Output of a DFT surrogate for possibly hypothetical materials.

formula, functional, remark, "Φm,eff [eV]"
Tc3Ti electrode on amorphous Al2O3, ML-r2SCAN, a learned potential made the glass; this method failed a lab check, 4.1
Co3Bi electrode on amorphous SiO2, ML-r2SCAN, a learned potential made the glass; this method failed a lab check, 4.1